Surrogate-model predictions for materials that may not exist (not calculations):

* C14H12N2O2 in P21/c, Si on N's site: ML-hybrid DFT (HSE06) (remark: further charges may be stable) (0/-) level relative to the valence band maximum 2.48 eV
* Sn$_3$TlCa$_4$F$_{15}$ in No. 8: ML-DFT (r2SCAN) effective mass of holes 3.6 m₀
* a-Ba$_2$In$_2$O$_5$ in contact with Si: ML-r²SCAN with hybrid band edges (remark: a learned potential made the glass; this method failed a lab check) electron barrier height -0.08 eV
* crystalline Zr$_3$TiN$_4$ on top of a-ZrO$_2$, with 2 interfacial O atoms per nm²: ML-DFT (r2SCAN) (remark: a learned potential made the glass) work of separation with slabs frozen at the interface geometry 4.26 J m⁻²